At the ML-r2SCAN+rVV10 level, the (10-10) face of BAs (space group P6_3mc) shows an IP of 4.9 eV.
At the ML-r2SCAN with hybrid band edges level, the interface between B0.6La0.4O1.5 and InAs (remark: a learned potential made the glass; this method failed a lab check) shows an E_c(B0.6La0.4O1.5) - E_c(InAs) of 4.3 eV.
According to ML-RPBE, the (112) face of Ba3Sn3Pt2 (space group I4/mmm) has a RPBE adsorption energy of OH of -1.1 eV.
According to ML-DFT (r2SCAN), IrBe on amorphous Al2O3 (remark: a learned potential made the glass) has a work per unit area to separate the interface without relaxation of 2.5 J m⁻².
According to ML-r2SCAN with hybrid band edges, the interface between Ti0.7Hf0.3O2 and InAs (remark: a learned potential made the glass; this method failed a lab check) has an E_c(Ti0.7Hf0.3O2) - E_c(InAs) of 2.2 eV.
According to ML-r2SCAN+U, the (101) face of CaCd3Co8F24 (space group P4_2/mnm) has a surface energy of 0.7 J m⁻².
At the ML-r2SCAN+rVV10 level, the (100) face of AgNbO(TeO3)2 (space group Cmcm) (from the bulk band edges) shows an IP of 4.9 eV.
At the ML-DFT (r2SCAN) level, LaAsTe3 (space group Pna2_1) shows an estimated bandgap energy of 0.8 eV.